Machine-learning estimates, not calculations

compound; theory; remark; work of separation [J/m^2]
Cs2PtC2(11-20) [P-3m1] deposited on Te2O5(001) [P2_1]; surrogate r2SCAN+rVV10; -; 1.18
ZrN(100) [Fm-3m] deposited on LaZn(100) [Pm-3m]; surrogate r2SCAN+rVV10; -; 2.13
Co(100) [Fm-3m] deposited on KAgO(101) [I4/mmm]; surrogate r2SCAN+rVV10; this method failed a lab check: work of separation; 1.06
Al(100) [Fm-3m] deposited on YIr2(111) [Fd-3m]; surrogate r2SCAN+rVV10; -; 3.94